# Learned estimates of DFT results for known or invented materials (not calculations)

CrF₂ (Pnma)
functional: ML-r²SCAN+U
energy of formation: -2.64 eV/atom

face-centered cubic Au (111) on orthorhombic InS (010), lattice match 2
functional: ML-r²SCAN+rVV10 with HSE06 band edges
remark: this method failed a lab check
electron barrier: 1.04 eV

V₂O₅ (001) (shcherbinaite type)/Rh (111) interface
functional: ML-r²SCAN+rVV10 with HSE06 band edges
electron barrier: 0.49 eV

ZrSiS–MoS₂ monolayer interface
functional: ML-r²SCAN+rVV10 with HSE06 band edges
remark: this method failed a lab check
electron barrier: 0.74 eV

chalcopyrite-ordered In₀.₅Ga₀.₅As, neutral missing Ga atom (v_Ga), Ga-rich
functional: ML-r²SCAN+rVV10
defect formation energy: 3.60 eV

CaIr₂O₅ (Pm)
functional: ML-r2SCAN
bulk modulus: 156 GPa

(001) Hf₅ZrC₆ surface (C2/m)
functional: ML-r2SCAN
work function: 3.18 eV

NbLa on amorphous HfSiO4
functional: ML-r2SCAN
remark: a learned potential made the glass; this method failed a lab check
effective work function: 3.70 eV

VSb₂Se₄ (C2/m)
functional: ML-r²SCANh
energy of formation: -0.54 eV/atom

RbNdSe₂ (R3̄m), missing Rb atom (v_Rb)
functional: ML-r²SCAN+rVV10 with HSE06 band edges
remark: further charges may be stable; 4f levels left out
transition level above valence band (0/-1): 0.23 eV

Fm-3m YSb(100) on P-3m1 PtTe2(0001)
functional: ML-r²SCAN+rVV10
remark: this method failed a lab check
work of separation: 0.58 J/m²

amorphous ZrO₂/Ir₃Ag interface
functional: ML-r2SCAN
remark: a learned potential made the glass
unrelaxed work of separation: 1.18 J/m²

amorphous hafnium zirconium aluminum oxynitride (Hf₀.₅₆Zr₀.₃₂Al₀.₁₂O₁.₆₈₉N₀.₁₆₇)
functional: ML-r²SCAN+rVV10
remark: a learned potential made the glass
density: 7.70 g/cm³

Ti₆InGe (Amm2)
functional: ML-r2SCAN
remark: without LO-TO splitting
top optical phonon: 289 cm-1

a-La₀.₄₅B₀.₃₁Si₀.₂₄O₁.₆₂
functional: ML-r²SCAN with HSE06's shift
remark: a learned potential made the glass; this method failed a lab check
estimated Tauc gap: 6.23 eV

amorphous Zn47Te31B12La10 oxide
functional: ML-r2SCAN
remark: a learned potential made the glass
static dielectric constant: 15.1